Estimates, from a fitted model

For each compound: ML-estimated electronic permittivity; ML-estimated static dielectric constant ε_s; ML-estimated Debye temperature θ_D [K]; ML-estimated formation enthalpy per atom [eV/atom]
O0.75N0.25 is 2.48, 3.72, 216, -0.03
Eu2Zr2Pd2I4O19 is 4.66, 16.7, 292, -1.70
CoAsO4 is 4.10, 8.3, 409, -1.34
Ta2PtS7 is 13.4, 19.6, 237, -0.85
B2(MoO4)(TeO3)2 is 4.27, 17.8, 348, -1.83
YIn2N3 is 6.2, 15.7, 386, -0.69
AgScTe2 is 11.2, 21.3, 184, -0.92
Dy(AlO2)3 is 3.24, 10.7, 677, -3.60